Estimates for ideal, clean interfaces

Within ML-r²SCAN+rVV10, Pm-3m SrTl(110) on P-6m2 InSe(0001) (remark: this method failed a lab check: work of separation) is found to have a work of separation of 0.7 J/m².
Within ML-r²SCAN+rVV10, Pm-3m LaPd3 (111) on a P6_3/m Si3N4 (10-10) substrate (remark: this method failed a lab check: work of separation) is found to have a work of separation of 2.4 J/m².
Pa-3 PdAs2 (111) on a Fm-3m Ag (111) substrate was studied in ML-r²SCAN+rVV10, where its work of separation equals 1.8 J/m².
P6/mmm YSi2 (10-10) on a Pm-3m MgAu (111) substrate was studied in ML-r²SCAN+rVV10, where its work of separation equals 1.9 J/m².